Estimated by a model fitted to DFT

* fcc Au (Fm-3m), diffusion of the Ge_Au-v_Au complex: ML-r2SCAN meta-GGA migration barrier 0.3 eV
* TiC (Fm-3m), Na migration by the vacancy mechanism, rock-salt, on Ti's site, paired with a vacancy of Ti: surrogate r2SCAN meta-GGA migration barrier 4.7 eV
* tetragonal SnO (P4/nmm), interstitial Pd (Pd_i) diffusion, charge state 0: ML-estimated r2SCAN meta-GGA migration barrier 0.63 eV
* SiC (P63mc), In migration by the vacancy mechanism, 4H, on Si's site, paired with a vacancy of Si, charge 0: ML-HSE06 hybrid DFT migration barrier 6.28 eV
* fluorite-type CaF2 (Fm-3m), interstitial Mo (Mo_i) diffusion, charge state +2: estimated r2SCAN meta-GGA migration barrier 2 eV
* wurtzite GaN (P63mc), interstitial Cr (Cr_i) diffusion, charge state +2: ML-estimated r2SCAN meta-GGA migration barrier 1.49 eV
* corundum Al2O3 (R-3c), interstitial P (P_i) diffusion, charge state +1: ML-r2SCAN meta-GGA migration barrier 1.94 eV
* wurtzite ZnO (P63mc), diffusion of the As_O-v_O complex, charge state +1: ML-predicted HSE06 hybrid DFT migration barrier 1.92 eV